The numbers that follow are not calculations or measurements: all are machine-learned estimates of what the specified method would give. Some random noise has been added.

For the Eb (neutral pair from neutral constituents, energy cost of separating the pair) for a complex of selenium at the arsenic position and a palladium interstitial in aluminum arsenide, the ML-estimated HSE06 value is 0.2 eV.
Next is In occupying one Si site at the buried interface of Pt<sub>2</sub>Si-covered Si (110) (remark: an idealized interface), where ML-estimated r2SCAN puts the segregation energy (best interface site versus semiconductor bulk, negative values favour pile-up) at -1.5 eV.
Going by ML-estimated HSE06, the binding energy (positive if they attract) (between neutral defects) for a Ga dopant on a B site adjacent to the Fe interstitial in c-boron nitride should be 0.9 eV.
Method: ML-estimated r2SCAN; property: interface segregation energy; structure: one H atom in an interstitial position sitting between the HfIr<sub>3</sub> film and the Si (111) surface (remark: an idealized interface); value: -1.21 eV.
With ML-estimated r2SCAN, the interfacial segregation energy for Sb on a host lattice site where RhGe meets Si (001) (remark: an idealized interface) is -0.7 eV.
The ML-estimated r²SCAN+rVV10 data give the relaxed work of separation for the Ag (001)/C40-type TaSi<sub>2</sub> (0001) stack with 8.1 atoms/nm² of B between the layers (remark: this method has passed no lab check, and failed one on pairs that react) as 1.96 J/m².
